Machine-learning estimates, not calculations

Compound	Symmetry	System	Method	Result
HfSiO4	I41/amd	vanadium migration by the interstitial mechanism, zircon-type, charge +5	estimated DFT-r2SCAN	migration barrier 1.11 eV
ZnTe	F-43m	substitutional Ge on the Zn sublattice diffusing with a Zn vacancy, q = 0, zinc-blende	estimated r2SCAN	migration enthalpy 1.74 eV
ZnSe	F-43m	Ge on interstitial sites [+2], zinc-blende	ML-r2SCAN	long-range migration barrier 0.81 eV
3C-SiC	-	Ni on interstitial sites in the +2 charge state	estimated r2SCAN	activation energy for migration 2.77 eV